At the ML-HSE06 level, a Ta-for-Nb substitution in Nb₇VSi₈O₃₂ (Cm) (remark: further charges may be stable) shows an acceptor ionization energy (0/-1) of 1.84 eV.
At the ML-r²SCAN+rVV10 level, a-Ge₂₈Sb₁₇Se₂₂Te₃₃ (remark: a learned potential made the glass) shows a density (d) of 5.35 g/cc.
At the ML-r²SCAN level, a (102)-oriented surface of Na₃GaSe₃ (P2₁/m) shows a surface formation energy of 0.25 J/m2.
According to an ML model of a learned potential, amorphous Al₂O₃/MgO-doped SiO₂ (17.6 mol% Al₂O₃ and 4.7 mol% MgO) has a mass per unit volume of 2.35 g/cc.
According to ML-r²SCAN, paired Sb-on-Ti and Ti-on-Sb antisites in titanium diantimonide (I4/mcm) (charge: 0) has a formation energy of a close antisite pair of 3.81 eV.
According to ML-r²SCAN+rVV10, Na₃Ca₃GaAs₄ (C2) (remark: without LO-TO splitting) has a top zone-centre optical mode of 259 cm-1.
At the ML-r²SCAN level, the (40-1) surface of Y2Pd2Zn3 (C2/m) shows a work function Φ of 3.61 eV.
According to ML-r²SCAN+rVV10, Co and Rb on each other's sites in Rb2CoSe2 (Ibam) (charge: 0) has a formation energy of a close antisite pair of 3.11 eV.
At the ML-HSE06 + spin-orbit coupling level, an In₀.₃₇₅Ga₀.₆₂₅As₀.₄₃₇₅P₀.₅₆₂₅/In₀.₅₆₂₅Ga₀.₄₃₇₅As₀.₈₇₅P₀.₁₂₅ heterostructure, strained to ZnS₀.₅Se₀.₅ (001) (remark: this method failed a lab check) shows a valence band step from In₀.₅₆₂₅Ga₀.₄₃₇₅As₀.₈₇₅P₀.₁₂₅ to In₀.₃₇₅Ga₀.₆₂₅As₀.₄₃₇₅P₀.₅₆₂₅ of -0.35 eV.
At the ML model of a dielectric-dependent hybrid + spin-orbit coupling level, a β-Al₀.₇₅In₀.₂₅GaO₃/β-Al₁.₂₅In₀.₅Ga₀.₂₅O₃ heterostructure, strained to β-AlIn₀.₂₅Ga₀.₇₅O₃ (001) (remark: this method failed a lab check) shows a valence band step from β-Al₁.₂₅In₀.₅Ga₀.₂₅O₃ to β-Al₀.₇₅In₀.₂₅GaO₃ of 0.06 eV.
At the ML-r²SCAN level, La₃MoO₆ (P2₁/m) shows an effective mass of a hole (m*h) of 9.2 m_e.
At the ML-r²SCAN with hybrid band edges level, amorphous Y2Ca2O5 on Si (remark: a learned potential made the glass; this method failed a lab check) shows a ΔEc (Y₂Ca₂O₅ minus Si) of 1.40 eV.
At the ML-r²SCAN level, Pd₉Sb₂Te (P4/mmm) shows a plasma frequency of 3.85 eV.
According to ML-r²SCAN+rVV10, GeSe (P4bm) has a direction-averaged coefficient of linear thermal expansion (CLTE) at room temperature of 12.8 10⁻⁶/K.
According to ML-r²SCAN, a-Al₂O₃ with a RuTi overlayer, with 4.5 interfacial O atoms per nm² (remark: a learned potential made the glass) has an unrelaxed work of adhesion of 3.06 J/m2.
At the ML-r²SCAN level, a (100)-oriented surface of BaAl₂Pt (Cmcm) shows a work function Φ of 3.42 eV.
According to ML-r²SCAN with HSE06's shift, amorphous B₂O₃-doped TeO₂ (22 mol% B₂O₃) (remark: a learned potential made the glass; this method failed a lab check) has a predicted Tauc gap of 3.69 eV.
According to ML-r²SCAN with HSE06 band edges, Sn on S's site in MgZnS2 (P-4m2) (remark: further charges may be stable) has an acceptor ionization energy (0/-1) of 2.67 eV.
According to ML-r²SCAN, a (0001)-oriented surface of GaGeSe (P3m1) has a surface formation energy of 0.05 J/m2.
According to ML-r²SCANh, Rb₂CdSiTe₂S₂ (Fmm2) (remark: without LO-TO splitting) has a top zone-centre optical mode of 479 cm-1.
According to ML-r²SCAN+U on a learned potential's paths, V_{Sr} migration in SrNiO₂ (Cmcm) (ion charge: 2, path: the easiest) has a migration barrier of 1.49 eV.
At the ML-r²SCAN+rVV10 level, a (0001)-oriented surface of ordered SnSe₀.₀₆₂₅S₁.₉₃₇₅ (R3m) shows a surface formation energy of 0.19 J/m2.
At the ML-r²SCAN level, TiPd5 (Cmmm) shows a formation energy per atom of -0.49 eV atom⁻¹.
According to ML-r²SCAN+rVV10, a-B₄₂C₁₈Ni₂₄O₁₆ (ρ = 1.921 g/cm³) (remark: a learned potential made the glass) has a formation energy of -0.25 eV atom⁻¹.